Approximate values from a learned model for known or invented materials.

Y12NiAg10Pd [#194] | ML-r²SCAN | universal anisotropy factor AU 0.068
AgRh7Ga4 [#164] | ML-r²SCAN (remark: probably metallic, and in good metals electrons carry most of the heat) | κph,min 1.00 W/(m·K)
NbRuNiSn [#216] | ML-r²SCAN | cohesive energy of the solid 5.34 eV atom⁻¹
Sr2Cu3P3 [Immm] | ML-r²SCAN | magnetic moment per atom 0.000 Bohr magnetons per atom